Values estimated by a neural network for possibly hypothetical materials (not first-principles results):

Calculations on bcc Mo(100) covered by hexagonal Ru7B3(10-10) with ML-r2SCAN+rVV10 (remark: this method failed a lab check) yield an ideal work of separation (W_sep) of 5.69 J m-2. With ML-DFT-r2SCAN, we obtain for a-Ge0.64Mg0.36O1.64 (remark: a learned potential made the glass) a formation energy per atom (ΔEf) of -2.35 eV per atom. Calculations on Ti2Cd3Al (Fmm2) with ML-DFT-r2SCAN yield a ΔHf of -0.10 eV per atom. Calculations on hexagonal C(0001) deposited on cubic BeS(110) with ML-r2SCAN+rVV10 with HSE06 band edges (remark: this method failed a lab check) yield a ΦBn of 1.29 eV. With ML-DFT-r2SCAN, we obtain for Mo4Ta4W5 (C2/m) an estimated electronic band gap of 0.00 eV. Calculations on GeK4Pd2S24Si9 (P4/n) with ML-DFT-r2SCAN yield a B0 of 15.1 GPa. With ML-DFT-HSE06, we obtain for AgMgS5 (C2/c) an estimated electronic band gap of 0.00 eV. Calculations on Mo3O4TiY3 (C2/c) with ML-DFT-r2SCAN yield a ΔHf of -2.25 eV per atom. Calculations on an YAg contact to Ge(110) with ML-DFT-r2SCAN yield an interfacial energy of -1.21 J m-2. Calculations on a-Te0.42Se0.34As0.19Si0.05 with ML-r2SCAN+D3 (remark: a learned potential made the glass) yield a formation energy per atom (ΔEf) of 0.01 eV per atom. With ML-DFT-HSE06, we obtain for CoS6TiW2 (P-62m) an estimated electronic band gap of 0.00 eV. With ML-r2SCAN+rVV10, we obtain for Br20Cs2Rb3Sc5 (Pbcn) a B0 of 17.2 GPa. Calculations on the (10-1) surface of ThHf2Te6 (C2/m) with ML-DFT-r2SCAN yield an ionisation energy of 5.29 eV. Calculations on a cerium substitutional on cadmium in AsCdPSi (I212121) (in the growth limit that most favours this defect) with ML-r2SCAN with HSE06 band edges (remark: further charges may be stable) yield an energy of defect formation with the Fermi level at the gap centre of 1.97 eV. With ML-DFT-r2SCAN, we obtain for PrThPd6 (P4/mmm) a ΔHf of -0.89 eV per atom. With ML-r2SCAN with HSE06 band edges, we obtain for LaS on BeTe(001) (remark: this method failed a lab check) a ΦBn of 1.73 eV.